Estimated by a model fitted to DFT

Task: estimate the surrogate HSE06 result for a Be–Ge defect pair (Be_Al–Ge_Al) in corundum (Al2O3).
Answer: Eb (> 0 is attractive) for Be_Al^{+} + Ge_Al^{+} ⇌ (Be_Al-Ge_Al)^{2+} -0.12 eV

Q: What does ML-HSE06 give for a C–Fe defect pair (C_As–Fe_i) in ZB GaAs?
A: The Eb (> 0 is attractive) for EF at midgap is 0.52 eV.

Task: estimate the ML-predicted HSE06 result for a Ta–Na defect pair (Ta_Hf–Na_i) in monoclinic HfO2.
Answer: Eb (> 0 is attractive) for Ta_Hf^{+} + Na_i^{+} ⇌ (Ta_Hf-Na_i)^{2+} -0.11 eV

Q: What does ML-estimated HSE06 give for Sr on Ga's site next to interstitial Be in wurtzite GaN [P63mc]?
A: The Eb (> 0 is attractive) for Sr_Ga^{-} + Be_i^{2+} ⇌ (Sr_Ga-Be_i)^{+} is 1.54 eV.

Q: What does surrogate HSE06 give for a Re–Sr defect pair (Re_Zn–Sr_Zn) in zinc-blende ZnSe [F-43m, No. 216]?
A: The Eb (> 0 is attractive) for Re_Zn^{2+} + Sr_Zn^{0} ⇌ (Re_Zn-Sr_Zn)^{2+} is 0.14 eV.

Q: What does ML-predicted HSE06 give for a P–Ti defect pair (P_Ga–Ti_Ga) in beta-Ga2O3?
A: The Eb (> 0 is attractive) for Fermi level at the host's own trapped hole's level is -0.5 eV.

Q: What does estimated HSE06 give for a Fe–Y defect pair (Fe_Zn–Y_Zn) in wurtzite ZnO?
A: The Eb (> 0 is attractive) for neutral defects is 0.16 eV.

Task: estimate the ML-HSE06 result for a F–Ta defect pair (F_Si–Ta_Si) in 4H-SiC.
Answer: Eb (> 0 is attractive) for F_Si^{-} + Ta_Si^{+} ⇌ (F_Si-Ta_Si)^{0} 1.89 eV

Task: estimate the surrogate HSE06 result for a Li–Y defect pair (Li_Zn–Y_Zn) in monoclinic InGaZnO4 [P2/m, No. 10] (an ordered alloy).
Answer: Eb (> 0 is attractive) for EF at the CBM 0.52 eV

Q: What does ML-estimated HSE06 give for an As–N defect pair (As_S–N_S) in tungstenite (WS2) [P63/mmc, No. 194]?
A: The Eb (> 0 is attractive) for neutral defects is 0.43 eV.

Task: estimate the ML-HSE06 result for a C–Sn defect pair (C_N–Sn_Si) in beta-Si3N4 [P63/m, No. 176].
Answer: Eb (> 0 is attractive) for C_N^{-} + Sn_Si^{0} ⇌ (C_N-Sn_Si)^{-} 0.16 eV

Task: estimate the ML-predicted HSE06 result for a Ca–Re defect pair (Ca_Zr–Re_Zr) in monoclinic ZrO2 [P21/c, No. 14].
Answer: Eb (> 0 is attractive) for EF at midgap 1.04 eV